Surrogate-model predictions

compound & functional & remark & W$_{sep}$ [J/m²] \\
\hline
PtSe$_2$(0001) deposited on Ti$_3$AlN(111) & ML-estimated r²SCAN+rVV10 & - & 2.06 \\
Ni$_3$Ge(100) deposited on LiF(100) & ML-estimated r²SCAN+rVV10 & this method failed a lab check: work of separation & 0.55 \\
NbRu(101) deposited on CuInS$_2$(110) & ML-estimated r²SCAN+rVV10 & this method failed a lab check: work of separation & 2.6 \\
Cu(001)/matlockite-type LaOCl(001) & ML-estimated r²SCAN+rVV10 & this method failed a lab check: a work of adhesion's change between two substrates & 0.53 \\
Mg(10$\bar{1}$0) deposited on ZnO(10$\bar{1}$0) & ML-estimated r²SCAN+rVV10 & this method failed a lab check: work of separation & 2.04 \\
F-43m InP(110) on Cmc21 K2S3(100) & ML-estimated r²SCAN+rVV10 & - & 0.68 \\
Nb$_3$Au(100) deposited on FeNi$_3$(110) & ML-estimated r²SCAN+rVV10 & - & 4.53 \\
Fm-3m LiBr(100) on R-3 ZnSnF6(01-12) & ML-estimated r²SCAN+rVV10 & - & 0.37 \\